ML estimates for possibly hypothetical materials (not calculations):

Task: estimate the ML-HSE06+SOC result for In0.875Ga0.125As/In0.5Al0.5P on InP(001) (remark: this method failed a lab check).
Answer: CBO (In₀.₅Al₀.₅P relative to In₀.₈₇₅Ga₀.₁₂₅As) 0.78 eV

Task: estimate the ML-DD-RSH-CAM result for fluorine replacing oxygen (F(O)) in NbON (space group P2₁/c, #14) (remark: further charges may be stable).
Answer: (+/0) CTL above the VBM 2.81 eV

Task: estimate the ML-r2SCAN+rVV10 result for TiPSe₃ (space group R3̄, #148).
Answer: average electron effective mass 2.48 m0

Task: estimate the ML-r2SCAN+rVV10 result for amorphous Al₀.₈₁Ta₀.₁₁La₀.₀₈O₁.₆₁ (remark: a learned potential made the glass).
Answer: gravimetric density 4.31 g/cm^3

Q: What does ML-r2SCAN0 give for Y₃LaO₆ (space group R3̄, #148)?
A: The electronic contribution to the dielectric constant is 3.41.

Q: What does ML-r2SCAN+rVV10 give for Ge3SIBr6 (space group P3m1)?
A: The average electron effective mass is 1.19 m0.

Q: What does ML-r2SCAN with HSE06 band edges give for Nb₃In/Si(111) (remark: this method failed a lab check)?
A: The electron injection barrier is 0.33 eV.

Task: estimate the ML-hybrid DFT (HSE06) result for nitrogen replacing oxygen (N(O)) in CaSi₂O₅ (space group Pbam, #55) (remark: further charges may be stable).
Answer: (0/-) CTL above the VBM 2.58 eV

Q: What does ML-DFT (r2SCAN) give for the TiSc₇Cl₁₂(314̄2) surface (space group R3̄, #148) (from the bulk band edges)?
A: The E_vac − E_VBM is 3.66 eV.

Task: estimate the ML-r2SCAN+rVV10 with HSE06 band edges result for P42/nmc HfO2(001) on P42/mbc PdSe(110).
Answer: VBO (HfO₂ relative to PdSe) -2.80 eV

Q: What does ML-DFT (r2SCAN) give for the Ba₂AgSb(1 2 2) surface (space group Amm2, #38)?
A: The surface energy σ is 0.46 J m⁻².

Task: estimate the ML-r2SCAN+U result for Ba₂₄Cr₇TeO₄₈ (space group Cm, #8).
Answer: formation energy from the elements -2.59 eV atom⁻¹